ML-r2SCAN gives Rb4Co8Al3C (R-3m) a maximum local magnetic moment of 1.64 μ_B.